Estimates for ideal, clean interfaces

According to ML-r2SCAN+rVV10, cubic PtSn<sub>2</sub>(110) on Ruddlesden-Popper Ba<sub>2</sub>ZrS<sub>4</sub>(001) (remark: this method failed a lab check: work of separation) has a work of separation (WoS) of 0.58 J/m2.
According to ML-r2SCAN+rVV10, orthorhombic RuB<sub>2</sub>(001) on orthorhombic V<sub>3</sub>B<sub>4</sub>(001) has a work of separation (WoS) of 5.18 J/m2.
According to ML-r2SCAN+rVV10, anti-ThCr2Si2-type Gd<sub>2</sub>BiO<sub>2</sub>(001) on cubic Mo<sub>3</sub>Ga(110) has a work of separation (WoS) of 3.4 J/m2.
According to ML-r2SCAN+rVV10, cubic Ir<sub>3</sub>Ge<sub>7</sub>(100) on monoclinic TaAs<sub>2</sub>(10-1) has a work of separation (WoS) of 1.67 J/m2.
According to ML-r2SCAN+rVV10, cubic Cu<sub>3</sub>NbS<sub>4</sub>(110) on hexagonal Li<sub>3</sub>P(10-10) has a work of separation (WoS) of 1.09 J/m2.
According to ML-r2SCAN+rVV10, fcc Cu(100) on zircon-type CaCrO<sub>4</sub>(101) (remark: this method failed a lab check: work of separation) has a work of separation (WoS) of 0.83 J/m2.
According to ML-r2SCAN+rVV10, tetragonal TiAlN<sub>2</sub>(001) [rock salt (100)] on TiO<sub>2</sub>(100) [P4<sub>2</sub>/mnm] (remark: this method failed a lab check: work of separation) has a work of separation (WoS) of 2.38 J/m2.
According to ML-r2SCAN+rVV10, Fm-3m ZrN(100) on Pnnm CaCl2(010) (remark: this method failed a lab check: work of separation) has a work of separation (WoS) of 0.49 J/m2.
At the ML-r2SCAN+rVV10 level, Pnma PtGe(001) on I-42d AgAlTe2(101) (remark: this method failed a lab check: work of separation) shows a work of separation (WoS) of 1.02 J/m2.
At the ML-r2SCAN+rVV10 level, Fm-3m Au(111) on Fd-3m La2Zr2O7(110) (remark: this method failed a lab check: work of separation) shows a work of separation (WoS) of 0.65 J/m2.
According to ML-r2SCAN+rVV10, cubic Mo<sub>3</sub>Ge(100) on hcp Os(0001) has a work of separation (WoS) of 4.7 J/m2.
According to ML-r2SCAN+rVV10, zinc-blende BeTe(110) on orthorhombic LaInO<sub>3</sub>(110) has a work of separation (WoS) of 0.89 J/m2.
At the ML-r2SCAN+rVV10 level, monoclinic TaSb<sub>2</sub>(20-1) on tetragonal W<sub>2</sub>B(101) shows a work of separation (WoS) of 2.81 J/m2.
According to ML-r2SCAN+rVV10, a CoAl(110)/ZnF<sub>2</sub>(100) stack (remark: this method has passed no lab check, and failed one on pairs that react) has an interfacial cleavage energy of 0.9 J/m2.
According to ML-r2SCAN+rVV10, P63/mmc CuS(0001) on P6/mmm LaZn5(0001) has a work of separation (WoS) of 2.28 J/m2.
At the ML-r2SCAN+rVV10 level, orthorhombic Cu<sub>2</sub>CdGeS<sub>4</sub>(110) on tetragonal PtS(110) shows a work of separation (WoS) of 0.93 J/m2.
According to ML-r2SCAN+rVV10, hexagonal Pt<sub>2</sub>B(0001) on columbite CaNb<sub>2</sub>O<sub>6</sub>(100) (remark: this method failed a lab check: work of separation) has a work of separation (WoS) of 0.76 J/m2.
According to ML-r2SCAN+rVV10, ε-ZnO<sub>2</sub>H<sub>2</sub>(010) on rhombohedral CaCO<sub>3</sub>(10-14) has a work of separation (WoS) of 1.07 J/m2.
At the ML-r2SCAN+rVV10 level, hexagonal Mn<sub>5</sub>Ge<sub>3</sub>(10-10) on tetragonal Ta<sub>2</sub>Se(001) shows a work of separation (WoS) of 0.59 J/m2.
According to ML-r2SCAN+rVV10, wolframite InNbO<sub>4</sub>(010) on orthorhombic Ag<sub>2</sub>GeO<sub>3</sub>(010) has a work of separation (WoS) of 1.47 J/m2.
According to ML-r2SCAN+rVV10, Mg(0001) on CaO(001) (rock salt structure) (remark: this method failed a lab check: a work of adhesion's change between two substrates) has an interfacial cleavage energy of 0.47 J/m2.
According to ML-r2SCAN+rVV10, Pnma MoO3(100) on F-43m AgI(110) has a work of separation (WoS) of 0.18 J/m2.
According to ML-r2SCAN+rVV10, TaN(10-10) [P-6m2] on α-Zn<sub>2</sub>SiO<sub>4</sub>(21-31) (remark: this method failed a lab check: work of separation) has a work of separation (WoS) of 1.03 J/m2.
According to ML-r2SCAN+rVV10, C15 HfMo<sub>2</sub>(100) on cubic ZnS(110) (remark: this method failed a lab check: work of separation) has a work of separation (WoS) of 2.38 J/m2.